Crystal & Symmetry & Theory & Refractive index perpendicular to the c axis at 589 nm \\
\hline
KNaSnCl₆ & P312 & ML-r2SCAN+rVV10 shifted to the HSE06 gap & 1.68 \\